Surrogate-model predictions

Q: What does surrogate r²SCAN+rVV10 give for the Fe (110)/BiF₃ (100) interface (remark: this method failed a lab check: work of separation)?
A: The work of separation is 1.04 J m⁻².

Q: What does surrogate r²SCAN+rVV10 give for I4/mmm VNi3(001) on I4/mmm NbPd3(001)?
A: The work of separation is 5.08 J m⁻².

Q: What does surrogate r²SCAN+rVV10 give for P213 OsSi(100) on I4/mmm Sr4P2O(001)?
A: The work of separation is 2.55 J m⁻².

Task: estimate the surrogate r²SCAN+rVV10 result for the Mo (110)/WSi₂ (110) interface.
Answer: work of separation 5.03 J m⁻²

Task: estimate the surrogate r²SCAN+rVV10 result for the NbSe₃ (101̄)/Rh₂P (111) interface.
Answer: work of separation 0.97 J m⁻²

Q: What does surrogate r²SCAN+rVV10 give for Fm-3m LaMg3(110) on P63/mmc Co(0001)?
A: The work of separation is 3 J m⁻².

Task: estimate the surrogate r²SCAN+rVV10 result for the ScGe (111)/NbIr (110) interface.
Answer: work of separation 3.34 J m⁻²

Task: estimate the surrogate r²SCAN+rVV10 result for the AlTi₄N₃ (0001)/Pd (111) interface.
Answer: work of separation 5.67 J m⁻²

Task: estimate the surrogate r²SCAN+rVV10 result for I-42d CdSnP2(110) on F-43m ZnSe(110).
Answer: work of separation 1.29 J m⁻²

Task: estimate the surrogate r²SCAN+rVV10 result for Cmcm ScGe2(021) on C2/m Al2O3(100) (remark: this method failed a lab check: work of separation).
Answer: work of separation 0.34 J m⁻²

Q: What does surrogate r²SCAN+rVV10 give for the tetragonal YSi₂ (101)/HfMo₂ (100) interface?
A: The work of separation is 3.97 J m⁻².

Q: What does surrogate r²SCAN+rVV10 give for the Co₂Si (101)/hexagonal Co (0001) interface?
A: The work of separation is 4.51 J m⁻².

Task: estimate the surrogate r²SCAN+rVV10 result for the BAs (100)/InSb (100) interface.
Answer: work of separation 1.13 J m⁻²

Task: estimate the surrogate r²SCAN+rVV10 result for the In (001)/ZrSi₂ (001) interface.
Answer: work of separation 1.47 J m⁻²

Task: estimate the surrogate r²SCAN+rVV10 result for the Ag (001)/zircon-type ScPO₄ (100) interface (remark: this method failed a lab check: a work of adhesion's change between two substrates).
Answer: work of separation 0.59 J m⁻²

Q: What does surrogate r²SCAN+rVV10 give for Fddd TiGe2(001) on P42/nmc ZrO2(001) (remark: this method failed a lab check: work of separation)?
A: The work of separation is 1.47 J m⁻².

Q: What does surrogate r²SCAN+rVV10 give for the AlInP₂ (100) [zincblende (110)]/TlInSe₂ (211) interface?
A: The work of separation is 0.62 J m⁻².

Task: estimate the surrogate r²SCAN+rVV10 result for Pm-3m YbPd(111) on Pm-3m UO3(100) (remark: this method failed a lab check: work of separation).
Answer: work of separation 2.51 J m⁻²

Q: What does surrogate r²SCAN+rVV10 give for the CaMoO₄ (112)/TlInS₂ (0001) interface?
A: The work of separation is 0.28 J m⁻².

Q: What does surrogate r²SCAN+rVV10 give for the YbHg (100)/HfTe₂ (0001) interface?
A: The work of separation is 1.52 J m⁻².

Q: What does surrogate r²SCAN+rVV10 give for the NiAl (110)/Mo₃Te₄ (011̄2) interface?
A: The work of separation is 1.03 J m⁻².

Q: What does surrogate r²SCAN+rVV10 give for the LaS (100)/ScGe (001) interface?
A: The work of separation is 1.1 J m⁻².

Q: What does surrogate r²SCAN+rVV10 give for the Pb (100)/KLaTe₂ (011̄2) interface (remark: this method failed a lab check: work of separation)?
A: The work of separation is 0.4 J m⁻².

Q: What does surrogate r²SCAN+rVV10 give for the YbHg (100)/HfSi (210) interface?
A: The work of separation is 2.07 J m⁻².